formula; space group; case; theory; remark; result
In(101) on LaOCl(001) (matlockite structure); -; -; ML-r2SCAN+rVV10 with HSE06 band edges; -; φ_Bn 1.45 eV
monolayer WSSe (Se side down) on Co(0001); -; -; ML-r2SCAN+rVV10 with HSE06 band edges; this method failed a lab check; φ_Bn 0.87 eV
Ti3O3N2; Cmcm; interstitial H; ML-r2SCAN with HSE06 band edges; further charges may be stable; E(+/0) - E_VBM 2.80 eV
C; P63/mmc; dilute Al solute; ML-r2SCAN+rVV10; -; solution energy relative to the elemental solute 6.03 eV
rhombohedral YZnPO; R-3m; substitutional S on the P site (S(P)), Δμ at the growth limit of lowest defect ΔH_f; ML-r2SCAN with HSE06 band edges; further charges may be stable; formation energy with the Fermi level at midgap 1.07 eV
Sc on 3C-SiC(110); -; -; ML-r2SCAN with HSE06 band edges; this method failed a lab check; φ_Bn 0.55 eV
HfTiO4; P-1; Sc on Hf's site; ML-hybrid DFT (HSE06); further charges may be stable; acceptor ionization energy (0/-) 0.75 eV
bcc W; -; dilute solid solution of cobalt; ML-DFT (r2SCAN); -; solution energy relative to the elemental solute 1.19 eV
orthorhombic Zn3GaN3; Pca21; -; ML-r2SCAN+rVV10; -; B_0 162 GPa
monoclinic SbAlBeO4; P21/c; -; ML-r2SCAN+rVV10; -; ΔH_f -2.54 eV atom⁻¹
tetragonal Mg2Ag17Pd3Au5; I4mm; -; ML-DFT (r2SCAN); -; ΔH_f -0.13 eV atom⁻¹
cubic CoTi; Pm-3m; (110) face; an ML model of the study of adsorption in HSE06 (starting from r2SCAN+rVV10's structures); -; ΔE_H* (HSE06) -1.00 eV